ZnSrO2 in R-3m
functional: ML-r²SCAN
direction-averaged phonon thermal conductivity of the isotopically pure crystal at 300 K from the Boltzmann transport equation with r2SCAN: 9.6 W/m·K